Machine-learning estimates, not calculations

formula, space group, case, method, binding energy E_b (energy cost of separating the pair) for neutral defects [eV]
wurtzite gallium mononitride, -, Sb_Ga–F_N pair, ML-predicted HSE06, 1.75
4H-carborundum, P6_3mc, Pt_C–P_C pair, ML-estimated HSE06, 1.3